monoclinic K$_{4}$RbReO$_{6}$ [C2/m, No. 12] by ML-r2SCAN meta-GGA => effective mass of holes 10.8 m0
CeCoRu2O8 [Cm] by ML-r2SCAN+U => electron effective mass 3.8 m0
Cu₂MgS₂SiTe₂ [C2, monoclinic], P_S defect, at the chemical potential limit most favorable to the defect by ML-r2SCAN with HSE06 band edges (remark: further charges may be stable) => defect formation enthalpy with the Fermi energy at midgap 0.62 eV
Bi4CaS7 [Cm] by ML-r2SCAN+rVV10 => effective mass of holes 0.85 m0
glassy Co–Zn (57 at.% Co and 43 at.% Zn) by ML-r2SCAN meta-GGA (remark: a learned potential made the glass) => energy of formation ΔE$_{f}$ 0.10 eV per atom
orthorhombic ZnInON [Pmc2$_{1}$, No. 26], missing oxygen atom (V$_\text{O}$) by ML-DD-RSH-CAM (remark: further charges may be stable) => trap level E$_{t}$ − E$_{v}$ (+/0) 1.25 eV
Zr solute in Al at 500 K by ML-r2SCAN meta-GGA => free energy of grain boundary segregation -0.45 eV
trigonal MnAt$_{2}$ [P$\bar{3}$m1, No. 164] by ML-r2SCAN meta-GGA => static relative permittivity 9.4
cubic Mg$_{3}$Ga$_{2}$CoPd$_{4}$ [I$\bar{4}$3d, No. 220], (211) face by ML-r2SCAN meta-GGA => work function 4.04 eV
hexagonal Zr$_{2}$NO [P6$_{3}$mc, No. 186], (10$\bar{1}$0) face by ML-r2SCAN meta-GGA => work function 3.02 eV
monoclinic Ca$_{2}$HfZrO$_{6}$ [P2$_{1}$/c, No. 14], at 300 K by ML-r2SCAN meta-GGA => lattice thermal conductivity κ$_{l}$ in the absence of isotopic disorder 4.2 W/m·K
triclinic K$_{6}$WP$_{4}$ [P1, No. 1], (001) face by ML-r2SCAN meta-GGA => ionization energy 1.91 eV